According to ML-r2SCAN+rVV10, a (010) slab of RuP2O3Cl8 (space group No. 2) has a surface energy σ of 0.13 J m⁻².
According to ML-r2SCAN+rVV10, SrGeOSe (space group Pnma) has a rigidity modulus of 22.8 GPa.
At the ML-r²SCAN level, Mg3Zn7In4Sn10 (space group P4mm) shows an unscreened plasma frequency of 5.87 eV.
At the ML-r2SCAN+rVV10 with HSE06 band edges level, F-43m AlAs (100) contacted by Fm-3m ZrB12 (110) (remark: this method failed a lab check) shows an electron injection barrier of 1.03 eV.